# Values estimated by a neural network

We ran ML-r2SCAN+rVV10 with HSE06 band edges on the Pb(111)–CaSnO<sub>3</sub>(001) interface and found that its electron barrier is 0.70 eV.

When the Au(001)–AlPO<sub>4</sub>(10−12) interface is calculated with ML-r2SCAN+rVV10 with HSE06 band edges, the electron barrier is 3.31 eV.

When the Ag(001)–YAlO<sub>3</sub>(001) interface is calculated with ML-r2SCAN+rVV10 with HSE06 band edges, the electron barrier is 3.55 eV.

We ran ML-r2SCAN+rVV10 with HSE06 band edges on the Pd(001)–V<sub>2</sub>O<sub>5</sub>(001) interface and found that its electron barrier is 0.54 eV.

We ran ML-r2SCAN+rVV10 with HSE06 band edges on the Fe(110)–Sr-terminated SrHfO<sub>3</sub>(010) interface and found that its electron barrier is 1.94 eV.

We ran ML-r2SCAN+rVV10 with HSE06 band edges on Pt(111) on CaTiO3(100) (orthorhombic perovskite structure) and found that its electron barrier is 0.74 eV.

When Sb(0001) on Si-ended La2SiO5(010) (X1 oxyorthosilicate structure) is calculated with ML-r2SCAN+rVV10 with HSE06 band edges, the electron barrier is 2.84 eV.

We ran ML-r2SCAN+rVV10 with HSE06 band edges on the Os(0001)–ZnO(11−20) interface and found that its electron barrier is 0.21 eV.